# Surrogate-model predictions for possibly hypothetical materials

- InGaSb (18.75% In)/InAlAs (93.75% In) heterostructure, strained to InP (001): ML-HSE06 with spin–orbit coupling (remark: this method failed a lab check) electron barrier from the first layer into the second -0.8 eV
- InAlN (31.25% In)/InAlN (25% In) heterostructure, strained to In0.1875Ga0.8125N (0001): ML-HSE06 with spin–orbit coupling (remark: this method failed a lab check) electron barrier from the first layer into the second 0.3 eV
- AlPSb (62.5% Sb)/In0.5625Al0.25Ga0.1875As heterostructure, strained to GaSb (001): ML-HSE06 with spin–orbit coupling (remark: this method failed a lab check) electron barrier from the first layer into the second -0.6 eV
- GaAsP (87.5% P)/InAsP (31.25% P) heterostructure, strained to GaAs (001): ML-HSE06 with spin–orbit coupling (remark: this method failed a lab check) electron barrier from the first layer into the second -0.5 eV
- In0.5625Al0.25Ga0.1875As/InP heterostructure, strained to In0.25Ga0.75As (001): ML-HSE06 with spin–orbit coupling (remark: this method failed a lab check) electron barrier from the first layer into the second 0.0 eV
- In0.125Al0.3125Ga0.5625Sb/GaSb on Al0.1875Ga0.8125Sb(001): ML-HSE06 with spin–orbit coupling (remark: this method failed a lab check) electron barrier from the first layer into the second -0.2 eV
- GaSb/CdSe heterostructure, strained to GaSb (001): ML-HSE06 with spin–orbit coupling (remark: this method failed a lab check) electron barrier from the first layer into the second -0.6 eV
- Zn0.4375Cd0.5625Se/GaP on Zn0.625Cd0.375Se(001): ML-HSE06 with spin–orbit coupling (remark: this method failed a lab check) electron barrier from the first layer into the second 0.3 eV
- InAsP (37.5% P)/Zn0.875Cd0.125S0.3125Se0.6875 heterostructure, strained to In0.0625Al0.9375As (001): ML-HSE06 with spin–orbit coupling (remark: this method failed a lab check) electron barrier from the first layer into the second 0.5 eV
- InGaP (50% In)/In0.375Al0.625As0.375P0.625 heterostructure, strained to GaAs (110): ML-HSE06 with spin–orbit coupling (remark: this method failed a lab check) electron barrier from the first layer into the second -0.1 eV
- In0.25Ga0.75As0.3125Sb0.6875/In0.1875Al0.8125As0.625Sb0.375 heterostructure, strained to InP (001): ML-HSE06 with spin–orbit coupling (remark: this method failed a lab check) electron barrier from the first layer into the second 0.5 eV
- GaP/In0.125Ga0.875As0.8125P0.1875 on GaAs(001): ML-HSE06 with spin–orbit coupling (remark: this method failed a lab check) electron barrier from the first layer into the second -0.1 eV
- InGaAs (43.75% In)/In0.8125Al0.0625Ga0.125As heterostructure, strained to InAs (001): ML-HSE06 with spin–orbit coupling (remark: this method failed a lab check) electron barrier from the first layer into the second 0.0 eV
- GaAsP (6.25% P)/InP heterostructure, strained to In0.375Al0.625As (001): ML-HSE06 with spin–orbit coupling (remark: this method failed a lab check) electron barrier from the first layer into the second 0.0 eV
- InGaAs (50% In)/In0.1875Al0.3125Ga0.5As heterostructure, strained to GaAs (001): ML-HSE06 with spin–orbit coupling (remark: this method failed a lab check) electron barrier from the first layer into the second 0.5 eV
- SiGe (53.125% Ge)/HgZnS (43.75% Hg) heterostructure, strained to Si (110): ML-HSE06 with spin–orbit coupling (remark: this method failed a lab check) electron barrier from the first layer into the second -0.5 eV